Surrogate-model predictions for known or invented materials (not calculations).

With ML-r2SCAN+rVV10, we obtain for 1L SnSe₂ contacted by Sc(0001) an unrelaxed separation energy per unit area of 7.67 J m-2. With ML-r²SCAN, we obtain for Al₄Zn₄CoIr₄Rh₃ (P6₃/mmc) a B_0 of 210 GPa. Calculations on Sb_Sn in ZnSnO₃ (R3c) (in the growth regime where the defect forms most readily) with ML-r2SCAN with HSE06 band edges (remark: further charges may be stable) yield a ΔH_f (E_F = E_VBM + E_g/2) of -1.49 eV. Calculations on the (112̄0) Ta₂O₂N surface (P3̄) with ML-r²SCAN yield a specific surface energy of 1.64 J m-2.